Estimated by a model fitted to DFT

## SiO2 (P3221), Se migration by the interstitial mechanism, α-quartz, charge -2
estimated r2SCAN results
long-range migration barrier: 0.46 eV